Machine-learning estimates, not calculations

## Pm-3m Fe4N(100) on Fm-3m PaN(100)
estimated r2SCAN+rVV10 results
W_sep: 3.4 J m⁻²

## Pbam Ti9Se2(010) on P21/c LaVO4(001)
estimated r2SCAN+rVV10 results
remark: this method failed a lab check: work of separation
W_sep: 2 J m⁻²

## Pmmn Cu3Al(001) on P-3m1 Co2AlSi2(0001)
estimated r2SCAN+rVV10 results
W_sep: 2.6 J m⁻²

## F-43m SiC(100) on Pnma ThSe2(100)
estimated r2SCAN+rVV10 results
W_sep: 2.5 J m⁻²

## Fe(111)/V₃B₂(100)
estimated r2SCAN+rVV10 results
W_sep: 5.1 J m⁻²

## Bi(0001)/YTaO₄(010) interface
estimated r2SCAN+rVV10 results
remark: this method failed a lab check: a work of adhesion's change between two substrates
W_sep: 0.4 J m⁻²

## Mo₂N(001)/MgWO₄(010)
estimated r2SCAN+rVV10 results
remark: this method failed a lab check: work of separation
W_sep: 1.1 J m⁻²

## P42/mnm TiO2(100) on F-43m ScNiSb(110)
estimated r2SCAN+rVV10 results
W_sep: 1.2 J m⁻²

## Cu(111)/BaAu₂O₄(110)
estimated r2SCAN+rVV10 results
remark: this method failed a lab check: work of separation
W_sep: 2 J m⁻²

## Hf₃Si₂(100)/LaRu₂(110)
estimated r2SCAN+rVV10 results
W_sep: 4.3 J m⁻²

## TiH₂(101)/Ti₈C₅(0001)
estimated r2SCAN+rVV10 results
W_sep: 4.1 J m⁻²

## ZrTe₂(0001)/Ni₃Ge(100)
estimated r2SCAN+rVV10 results
W_sep: 1.9 J m⁻²